Approximate values: calculated results with some random noise added.

The ΔE_seg (bulk reference) for Sb_Si at the a-Ni0.50Si0.50/Si contact (plane 4, site 3, 4 Si neighbours, sample 4), according to approximate HSE06 (VASP, unrelaxed), is -0.5 eV.
Density functional theory with approximate r2SCAN (VASP, unrelaxed, cells: 2, k points: 3, spin: False) puts the ΔE_seg (bulk reference) for As_Si at the a-Co0.50Si0.50/Si contact (plane 4, site 1, 4 Si neighbours, sample 1) at about -0.52 eV.
We report the approximate r2SCAN (Ansatz, unrelaxed) ΔE_seg (bulk reference) for substitutional As on Ge site 5 (5 Ti, 1 Ge and 1 Si neighbors) in the amorphous Ti0.33(Si,Ge)0.67 contact film on Si0.5Ge0.5 (sample 2) as about -1.05 eV.
Approximate r2SCAN (VASP, unrelaxed, k points: 2) | the As-on-Si substitution with 6 Ti and 2 Si neighbours in the film of the a-Ti0.50Si0.50-on-Si contact (site 13, sample 6) | ΔE_seg (bulk reference) | about -0.60 eV
Going by approximate r2SCAN (Ansatz, on VASP's structure), the ΔE_seg (bulk reference) for Sn for Si in plane 4 (site 1, with 2 Ge and 2 Si as neighbours) at a contact of amorphous Ti0.50(Si,Ge)0.50 on Si0.5Ge0.5, sample 13 should be 0.03 eV.
Checked the approximate HSE06+SOC ΔE_seg (bulk reference) for Sb_Si at the a-Ti0.50Si0.50/Si contact (plane 2, site 1, 4 Si neighbours, sample 14) and got about -0.51 eV.
Here the ΔE_seg (bulk reference) for Sb_Ge in plane 2 of a-Ti0.50(Si,Ge)0.50/Si0.5Ge0.5 contact sample 15 (site 4, neighbours: 4 Ge) is given by approximate r2SCAN (VASP, relaxed, force limit: 0.01, spin orbit: False) as -1.0 eV.
We consider As for Si in plane 2 (site 2, with 1 Co and 4 Si as neighbours) at a contact of amorphous Co0.50Si0.50 on Si, sample 1, for which the approximate r2SCAN (Ansatz, on VASP's structure, cells: 2) ΔE_seg (bulk reference) is -0.6 eV.
Within the approximate HSE06+SOC approximation, the ΔE_seg (bulk reference) for B_i in the a-Co0.50Si0.50 layer of a contact to Si (site 1, coordination 1 Co + 3 Si, sample 1) takes the value -1.1 eV.
What does approximate HSE06+SOC give for the ΔE_seg (bulk reference) of Si-site In at the junction of amorphous Mo0.33Si0.67 with Si (sample no. 1, layer 2, site no. 3, local environment: 1 Mo, 4 Si)? about -2.0 eV.
